Surrogate-model predictions

A nearest-neighbor pair of Ru substituting for Si and substitutional N on the Si sublattice in silicon was studied in ML-HSE06, where its binding energy with the Fermi level at mid-gap equals 2.08 eV. Within ML-estimated HSE06, the Ge_Ga-Mn_Ga complex in wurtzite GaN (space group P63mc) is found to have an energy lowering upon pairing, Ge_Ga(+1) + Mn_Ga(-1) → Ge_Ga–Mn_Ga(0) of 0.52 eV. The 1NN complex of N occupying one O site with the Mg-on-Zn substitution in B4 ZnO was studied in ML-predicted HSE06, where its binding energy (attraction positive) for Mg_Zn(0) + N_O(+3) → Mg_Zn–N_O(+3) equals -0.12 eV. Within ML-HSE06, Hf on Zr's site next to W on Zr's site in baddeleyite (ZrO2) is found to have a binding energy at E_F = the host's own trapped hole's level of 0.05 eV. Within ML-estimated HSE06, a S_O substitution paired with a Ni interstitial in c-In2O3 is found to have a neutral complex dissociation energy of 0.29 eV. A nearest-neighbor pair of a Be_i interstitial and a C_S substitution in bulk 2H-MoS2 was studied in surrogate HSE06, where its binding energy for E_F pinned at mid-gap equals 3.04 eV. Within surrogate HSE06, Be substituting for Ga as a nearest neighbour of Cl at an interstitial site in monoclinic Ga2O3 is found to have a binding energy (positive if they attract) (Be_Ga(0) + Cl_i(+1) → Be_Ga–Cl_i(+1)) of 1.03 eV. Within estimated HSE06, the nearest-neighbour configuration of Se at a site normally held by O and the Zr-on-Hf substitution in monoclinic HfO2 (space group P21/c) is found to have a complex binding energy with E_F at the host's own trapped hole's level of -0.64 eV. Within estimated HSE06, Cd on Al's site next to Y on Al's site in α-Al2O3 is found to have a binding energy (positive if they attract) (Cd_Al(+1) + Y_Al(0) → Cd_Al–Y_Al(+1)) of 0.36 eV. Within ML-HSE06 hybrid DFT, a complex of a Be interstitial defect and a substitutional vanadium impurity at the Si site in 4H-SiC is found to have a binding energy (positive if they attract) (vanadium_Si(-1) + Be_i(0) → vanadium_Si–Be_i(-1)) of 0.97 eV. One Sb atom in place of a host Hf atom as a nearest neighbour of a vacancy on the Zr sublattice in HfZrO4 (space group Pc) (an ordered alloy) was studied in ML-predicted HSE06, where its defect-pair binding energy for Sb_Hf(-1) + v_Zr(-4) → Sb_Hf–v_Zr(-5) equals -0.15 eV. Ca in place of one In atom next to Sc replacing an In atom in crystalline InGaZnO4, with Ga and Zn ordered in rows was studied in ML-HSE06, where its binding energy (positive if they attract) (Ca_In(+1) + Sc_In(0) → Ca_In–Sc_In(+1)) equals 0.2 eV. The nearest-neighbour pair of a single Si atom replacing As and one Mn atom in an interstitial position in zinc-blende GaAs was studied in ML-estimated HSE06, where its equilibrium binding energy at the conduction band's bottom equals 0.19 eV. Sb occupying one W site immediately neighbouring C on the S sublattice in 2H-WS2 was studied in surrogate HSE06, where its neutral binding energy equals 0.3 eV. The nearest-neighbour configuration of the P_Si substitutional defect and the Ge-on-Si substitution in α-quartz SiO2 was studied in surrogate HSE06, where its binding energy for E_F pinned at the conduction band's bottom equals 0.53 eV. The nearest-neighbour configuration of Be on the Al sublattice and Se occupying one N site in wurtzite AlN (space group P63mc) was studied in ML-HSE06, where its stabilization energy of the pair in Be_Al(-1) + Se_N(+1) → Be_Al–Se_N(0) equals 1.51 eV. Within surrogate HSE06, P on Zn's site next to interstitial Mn in zinc-blende ZnSe is found to have a charge-conserving binding energy for P_Zn(0) + Mn_i(+1) → P_Zn–Mn_i(+1) of 1.15 eV. The H_C-N_C pair in cubic diamond (C) was studied in ML-estimated HSE06, where its binding energy for all-neutral constituents equals 6.02 eV. The first-neighbour pair formed by In on the Mg sublattice and interstitial Ni in rock-salt MgO was studied in surrogate HSE06, where its equilibrium binding energy at the conduction band's bottom equals 0.61 eV. A single F atom replacing O with one Cl atom in place of a host O atom as its nearest neighbour in hexagonal La2O3 (space group P-3m1) was studied in ML-HSE06, where its E_B (neutral) equals 0.35 eV.